* FeIr₂B₂ in #65: ML-DFT (r2SCAN) free-carrier plasma frequency 5.13 eV
* tantalum trialuminide in #221: ML-r2SCAN, from the Fermi surface mean intraband plasma frequency 5.71 eV
* LaScCu2Ga2 in P-3m1: ML-DFT (r2SCAN) unscreened plasma frequency ωp from the r²SCAN functional 3.62 eV
* InCuAg₂ in #119: ML-DFT (r2SCAN) free-carrier plasma frequency 8.31 eV